a-HfSiO4/crystalline WZr interface / ML-r2SCAN meta-GGA (remark: a learned potential made the glass; this method failed a lab check) / effective work function (EWF): 3.97 eV
a-HfO2/Zr3Ti interface / ML-r2SCAN meta-GGA (remark: a learned potential made the glass; this method failed a lab check) / effective work function (EWF): 3.54 eV